# ML estimates for materials that may not exist

crystal & method & remark & barrier height for electrons going from AlAs0.5625Sb0.4375 to Zn0.6875Cd0.3125Se0.8125Te0.1875 [eV] \\
\hline
AlAs0.5625Sb0.4375/Zn0.6875Cd0.3125Se0.8125Te0.1875 on GaSb(110) & ML-HSE06+SOC & this method failed a lab check & -0.75 \\